Crystal; Functional; Interfacial energy [J/m²]
In2AsP (001) covered by HfC; ML-DFT (r2SCAN); 0.7